Approximate values: calculated results with some random noise added.

The approximate r2SCAN (Ansatz, on VASP's structure, spin orbit: False) ΔSBH for electrons for the Sn_Si defect coordinated to 1 Ge and 3 Si at site 1 in plane 3 of Si0.5Ge0.5/a-Ti0.50(Si,Ge)0.50 junction sample 13 is 0.00 eV.
The short answer is that the approximate r2SCAN+rVV10 with HSE06 band edges valence-band offset (PbCl2 minus GeSe) for orthorhombic PbCl2(001) on an orthorhombic GeSe(100) substrate is about -2.55 eV.
Note on diffusion of aluminum-site platinum via aluminum vacancies in fcc aluminum (Fm-3m, #225): vacancy formation energy with approximate r2SCAN is 0.38 eV.
At the approximate HSE06 level, the binding energy of the complex (F_O (q = +1) + La_Zr (q = 0) → (F_O–La_Zr) (q = +1), positive means attraction) for F on O's site next to La on Zr's site in monoclinic ZrO2 (P21/c) is about 0.41 eV.
According to approximate HSE06, the metastable donor level (1+/0) above E_v for the B_Be–Va_O pair in wurtzite beryllia (remark: B_Be–v_O can rearrange into a lower defect) equals 7.36 eV.
As for Br migration by the interstitial mechanism in GaP (F-43m, zinc-blende, charge -1) (remark: The lowest form's or the saddle's largest moves, in the smaller cell and then in HSE06, add up to over 0.8 Å, so HSE06's value is less sure), the E_m (3D) with approximate r2SCAN comes out at 1.19 eV.
We consider a bilayer with HfSe2 on top of BiTeI, for which the approximate r2SCAN+rVV10 with HSE06 band edges conduction-band offset (HfSe2 minus BiTeI) is about 0.5 eV.
The approximate r2SCAN+rVV10 with HSE06 band edges functional places the conduction-band offset (Mo0.25W0.75Te2 minus MoSe2) for a bilayer with Mo0.25W0.75Te2 on top of MoSe2 at about 0.4 eV.
Approximate PBE0 predicts the binding energy of the complex (Li_Ga (q = -1) + Ti_Ga (q = +1) → (Li_Ga–Ti_Ga) (q = 0), positive means attraction) for Li on Ga's site next to Ti on Ga's site in beta-Ga2O3 (C2/m) to be about 0.8 eV.
Density functional theory with approximate r2SCAN puts the activation energy for diffusion for diffusion of rhodium-site aluminum via rhodium vacancies in fcc metallic rhodium (Fm-3m, #225) at about 3.5 eV.
System: Mg on Ti's site next to Mg on Ti's site in tetragonal SrTiO3 (I4/mcm) (remark: sensitive to the host's soft mode; the perfect host can distort, which the reference lacks; the host may rearrange around Mg_Ti–Mg_Ti(-2)); functional: approximate HSE06; metastable triple acceptor level (2-/3-) below E_c: 2.2 eV.
For the N_O–Y_Al pair in α-aluminium oxide (R-3c, #167), the binding energy of the complex (N_O (q = +1) + Y_Al (q = 0) → (N_O–Y_Al) (q = +1), positive means attraction) expected from approximate HSE06 is 0.65 eV.
Based on approximate r2SCAN, the metastable double donor level (2+/1+) above E_v for the O_N–H_i pair in wurtzite gallium(III) nitride is estimated at 2.1 eV.
Turning to As solute in Ti at 900 K, the approximate r2SCAN segregation energy at the most favourable site amounts to -0.30 eV.
Result for hexagonal AcCl3(10-10) covered by orthorhombic Cr3C(010) (remark: this method failed a lab check: work of separation), approximate r2SCAN+rVV10 level, work of separation per unit area: about 1.1 J m⁻².
